Predictions of a model fitted to DFT for possibly hypothetical materials (not simulated directly)

compound; space group; system; functional; phonon thermal conductivity of the isotopically pure crystal [W m-1 K-1]
Sc2MnCdO6; P2_1/c, no. 14; for T = 300 K; ML-r2SCAN+U; 3.0